Estimates, from a fitted model

For each compound: ML-estimated lattice thermal conductivity [W/(m K)]; ML-estimated bulk modulus [GPa]; ML-estimated thermal conductivity λ [W/(m K)]
Cmcm AgTbZnSe3, 1.06 51 0.84
Pr0.378Nd0.522Ru4Sb12, 1.50 100 2.08
NaGdSb2, 1.51 39 8.9
CaMg2O2, 8.1 90 29.7
MnBiSeO, 1.50 55 1.79
RuGa0.3Sb2S0.7, 1.90 100 1.98
FeCo4, 27.6 170 96
MgTi(PdGe)2, 3.19 130 3.86
Si1.92Ru0.08N2O, 43.5 130 22.4
LuPCu, 5.7 110 10.0
Al2As5Be3K3, 3.68 41 4.07
Ca0.4Sr2.6AlP3, 1.53 50 1.39
P2_1/c La0.7Pr0.3CuSe2, 0.92 64 0.84
Bi0.43Sb1.57Te3, 1.05 39 1.16
HoFe9Zr3, 8.5 140 12.3
Ta0.486Rb0.324MnSb, 1.90 35 2.61
Sr3GeSe, 0.98 37 0.80
HfTiP, 18.1 150 20.3
Nd0.89Ga11.6594Fe4Sn0.3606, 2.40 100 9.3
Pm-3m Y3Si, 3.66 56 2.46
TmAlRu2, 11.8 160 39.3
SiSbSe3, 1.36 33 1.15
CaCo2N2, 12.6 110 19.0
P4/nmm LaSb2Ir2, 3.00 130 10.7
Im-3 CuSi0.2Sb2Te0.8, 2.05 53 2.09
RuIrSe4, 10.9 150 5.1
Pa-3 IrS1.843Se0.057, 23.7 150 11.7
CuIn0.9Al0.1Te2, 3.83 44 3.03
TiTeS, 3.72 34 4.23
Mn3V1.5Al0.4704Y0.0196Te0.01, 13.5 140 9.8
Pt0.99Rh0.01As2, 19.0 210 14.8
In4PbTe7, 0.70 23 0.55